Estimates, from a fitted model

ML-estimated formation enthalpy [eV/atom]
Ni12Si7: -0.49
Eu2S3: -2.2
LiScF4 (lithium scandium tetrafluoride): -3.9
As2BFeHKO9: -1.8
Cl6Cs2KLu: -2.5
BaLi2: -0.05
EuGe4: -0.39
Sc2Zr: -0.11